Estimates, from a fitted model

The accepted ML-estimated shear modulus of In$_5$Cu$_6$ is 34.4 GPa.